Task: estimate the ML-HSE06 result for a fluorite-type RaF2(110) slab (from the bulk band edges).
Answer: ionization energy 7.91 eV

Task: estimate the ML-HSE06 result for a NaH5P2O6(010) slab (Cc, #9) (from the bulk band edges).
Answer: ionization energy 8.46 eV

Q: What does ML-r2SCAN give for a Na2MgSiO4(210) slab (Pna21, #33) (from the bulk band edges)?
A: The ionization energy is 5.78 eV.

Q: What does ML-HSE06 give for a (01-1) slab of MgSn2F6 (magnesium tin fluoride) (P-1, #2) (from the bulk band edges)?
A: The ionization energy is 6.76 eV.

Q: What does ML-HSE06 give for a (013) slab of Cu3SnP7 (copper tin phosphide) (P21/m, #11) (from the bulk band edges)?
A: The ionization energy is 5.33 eV.

Task: estimate the ML-HSE06 result for a K2FeS2F(11-20) slab (P-3m1, #164) (from the bulk band edges).
Answer: ionization energy 4.73 eV

Task: estimate the ML-r²SCAN+rVV10 result for a KTeSbS3(111) slab (C2/c, #15) (from the bulk band edges).
Answer: ionization energy 4.85 eV

Q: What does ML-HSE06 give for a SrY2ZnB2O8(001) slab (P21, #4) (from the bulk band edges)?
A: The ionization energy is 6.31 eV.

Task: estimate the ML-HSE06 result for an intermetallic CsSn(101) slab (I41/acd, #142) (from the bulk band edges).
Answer: ionization energy 2.49 eV

Task: estimate the ML-r²SCAN+rVV10 result for an AsN(11-2) slab (C2/m, #12) (from the bulk band edges).
Answer: ionization energy 5.08 eV

Q: What does ML-r²SCAN+rVV10 give for a (001) slab of CsTlSnS3 (cesium thallium tin sulfide) (P-1, #2) (from the bulk band edges)?
A: The ionization energy is 4.93 eV.

Task: estimate the ML-r²SCAN+rVV10 result for the (111) surface of Tl2PtI6 (Fm-3m) (from the bulk band edges).
Answer: ionization energy 5.96 eV

Q: What does ML-r2SCAN give for a (10-1) slab of Ca5Mo2N7 (calcium molybdenum nitride) (P-1, #2) (from the bulk band edges)?
A: The ionization energy is 2.31 eV.

Task: estimate the ML-r²SCAN+rVV10 result for a CdGaAsS(001) slab (Pmm2, #25) (from the bulk band edges).
Answer: ionization energy 4.66 eV

Q: What does ML-r2SCAN give for the (100) surface of Ba2PdF6 (Cmce) (from the bulk band edges)?
A: The ionization energy is 6.91 eV.

Task: estimate the ML-r2SCAN result for a (100) slab of Ra2BiScO6 (radium bismuth scandium oxide) (Fm-3m, #225) (from the bulk band edges).
Answer: ionization energy 4.68 eV